Estimated by a model fitted to DFT

Crystal & Case & Theory & Remark & Transition level above valence band (+4/+2) [eV] \\
\hline
monoclinic HfO2 & complex of Te on the O site and a V_O vacancy & estimated HSE06 & shallow levels aren't counted & 1.52 \\